CsHgBr2 (I-42m, #121); ML-r2SCAN+rVV10; effective hole mass 0.57 m₀
Li5Al2Ga3Si2Ge4 (P-3m1); ML-r²SCAN; effective hole mass 0.282 m₀
Cs6SrI8 (R-3, #148); ML-r2SCAN+rVV10; effective hole mass 7.4 m₀
NiSe6I2 (P-1, #2); ML-r2SCAN+rVV10; effective hole mass 1.37 m₀
AuNO2·H2O (P21/c); ML-r2SCAN+rVV10; effective hole mass 4.2 m₀
CaAuScTe3 (Cmcm, #63); ML-r2SCAN+rVV10; effective hole mass 0.37 m₀
CaSnO2S (P1, #1); ML-r²SCAN; effective hole mass 2.10 m₀
TlLa2IrO6 (P21/c); ML-r²SCAN; effective hole mass 3.3 m₀
C15H18ClNO (P21); ML-r2SCAN+rVV10; effective hole mass 10.8 m₀
Na4Li2Ce3In6O18 (R-3m); ML-r2SCAN+U; effective hole mass 3.6 m₀
Ca2YFe3S8 (P2, #3); ML-r2SCAN+U; effective hole mass 2.00 m₀
NiGaF5 (Immm, #71); ML-r²SCAN; effective hole mass 8.3 m₀
Ca5Ru2O10 (C222_1, #20); ML-r²SCAN; effective hole mass 12.9 m₀
CuSeO4 (P2_1/m, #11); ML-r²SCAN; effective hole mass 5.4 m₀
Rb2Na3H5 (C2/m, #12); ML-r²SCAN; effective hole mass 2.61 m₀
BGaAs2 (P-4m2, #115); ML-r2SCAN+rVV10; effective hole mass 0.289 m₀